* BaLa2PtO5 (space group P4/mbm), (100) surface: ML-r2SCAN+rVV10 surface formation energy 1.49 J m⁻²
* orthorhombic Hf4CuN2(0 1 1) surface (space group Cmcm, no. 63): ML-r2SCAN meta-GGA surface formation energy 2.23 J m⁻²
* ThInSi2 (space group P21/m), (100) surface: ML-r2SCAN meta-GGA surface formation energy 0.78 J m⁻²
* ZnMgGe2O6 (space group C2/c), (010) surface: ML-r2SCAN meta-GGA surface formation energy 0.90 J m⁻²
* trigonal V2MoO3(0001) surface (space group P31, no. 144): ML-r2SCAN meta-GGA surface formation energy 1.72 J m⁻²
* monoclinic Cs2BeZn2Si2H10(1 1 0) surface (space group C2/m, no. 12): ML-r2SCAN meta-GGA surface formation energy 0.13 J m⁻²
* orthorhombic barium diamide(1 2 1) surface (space group Imm2, no. 44): ML-r2SCAN meta-GGA surface formation energy 0.25 J m⁻²
* monoclinic La7Y2Ag36Se29(1 0 -1) surface (space group P21/m, no. 11): ML-r2SCAN meta-GGA surface formation energy 0.45 J m⁻²
* Sr4Bi2Sb (space group I-42d), (110) surface: ML-r2SCAN+rVV10 surface formation energy 0.65 J m⁻²
* monoclinic SrInAlO4(0 0 1) surface (space group P2/m, no. 10): ML-r2SCAN meta-GGA surface formation energy 0.85 J m⁻²
* orthorhombic Y6V3Cu4Hg6Rh11(0 1 1) surface (space group Pmm2, no. 25): ML-r2SCAN+rVV10 surface formation energy 1.71 J m⁻²
* tetragonal Ta2Ir6W3Au4(1 1 0) surface (space group I-4, no. 82): ML-r2SCAN meta-GGA surface formation energy 2.16 J m⁻²
* cubic Rh2FeIn(1 1 0) surface (space group Fm-3m, no. 225): ML-r2SCAN meta-GGA surface formation energy 1.62 J m⁻²
* orthorhombic ZrCuSb2(0 2 1) surface (space group Pmmn, no. 59): ML-r2SCAN meta-GGA surface formation energy 0.80 J m⁻²
* trigonal HfTa11C6(10-10) surface (space group P31m, no. 157): ML-r2SCAN meta-GGA surface formation energy 3.12 J m⁻²
* orthorhombic DyNbTe2(1 0 2) surface (space group Pnma, no. 62): ML-r2SCAN meta-GGA surface formation energy 0.66 J m⁻²
* MnFeBe2 (space group P4/mmm), (110) surface: ML-r2SCAN meta-GGA surface formation energy 2.53 J m⁻²
* trigonal potassium iodide(11-23) surface (space group P-3m1, no. 164): ML-r2SCAN+rVV10 surface formation energy 0.21 J m⁻²
* hexagonal HfMoC2(11-28) surface (space group P63/mmc, no. 194): ML-r2SCAN meta-GGA surface formation energy 2.86 J m⁻²
* cubic Mn3InGe(1 1 0) surface (space group P213, no. 198): ML-r2SCAN meta-GGA surface formation energy 1.02 J m⁻²
* orthorhombic IrGaP(1 0 0) surface (space group Pmn21, no. 31): ML-r2SCAN meta-GGA surface formation energy 1.35 J m⁻²
* monoclinic Li2P2Se6(1 1 -2) surface (space group C2/m, no. 12): ML-r2SCAN+rVV10 surface formation energy 0.23 J m⁻²
* CsAcTh2Te4 (space group R-3m), (10-11) surface: ML-r2SCAN meta-GGA surface formation energy 0.44 J m⁻²
* ZrCu (space group Cm), (010) surface: ML-r2SCAN meta-GGA surface formation energy 1.81 J m⁻²
* cubic Zr3Sn2N(2 1 1) surface (space group P4132, no. 213): ML-r2SCAN meta-GGA surface formation energy 1.29 J m⁻²
* orthorhombic Be3WN4(0 1 0) surface (space group Pmn21, no. 31): ML-r2SCAN meta-GGA surface formation energy 1.00 J m⁻²
* HgSbNi (space group P3m1), (11-20) surface: ML-r2SCAN+rVV10 surface formation energy 0.75 J m⁻²
* tetragonal CuZn2GaSe4(0 0 1) surface (space group I-42m, no. 121): ML-r2SCAN meta-GGA surface formation energy 0.55 J m⁻²
* MoPd5Au2 (space group I4/mmm), (110) surface: ML-r2SCAN meta-GGA surface formation energy 1.52 J m⁻²
* orthorhombic HfTaGaGe2Pd(1 0 0) surface (space group Amm2, no. 38): ML-r2SCAN meta-GGA surface formation energy 1.42 J m⁻²
* Ga4TaN5 (space group I4/m), (310) surface: ML-r2SCAN meta-GGA surface formation energy 0.75 J m⁻²
* rhombohedral SrLa2Y(10-14) surface (space group R-3m, no. 166): ML-r2SCAN meta-GGA surface formation energy 0.62 J m⁻²